Surrogate-model predictions

## film of cubic HfB12(110) on rhombohedral IrF3(01-12)
surrogate r2SCAN+rVV10 results
remark: this method failed a lab check: work of separation
interface separation energy: 2.6 J m-2

## film of tetragonal FePt(001) on TiSi2(111) [Fddd]
surrogate r2SCAN+rVV10 results
interface separation energy: 4.4 J m-2

## film of half-Heusler HoNiSb(110) on rutile CoF2(100)
surrogate r2SCAN+rVV10 results
interface separation energy: 1.5 J m-2

## Pm-3m TmAu(100) on Cmcm SrSn(010)
surrogate r2SCAN+rVV10 results
interface separation energy: 1.5 J m-2